Machine-learning estimates, not calculations

Fm-3m LaMg3(110) on Ibam SiS2(010) / surrogate r2SCAN+rVV10 (remark: this method failed a lab check: work of separation) / ideal work of separation (W_sep) 0.29 J/m²
hexagonal TiB2(0001)/α-Ga(100) stack / surrogate r2SCAN+rVV10 / ideal work of separation (W_sep) 3.9 J/m²
Sr(001) deposited on α-cristobalite-type SiO2(101) / surrogate r2SCAN+rVV10 (remark: this method failed a lab check: a work of adhesion's change between two substrates) / separation work 0.31 J/m²
orthorhombic InS(010)/monoclinic ZnAs2(010) stack / surrogate r2SCAN+rVV10 / ideal work of separation (W_sep) 0.69 J/m²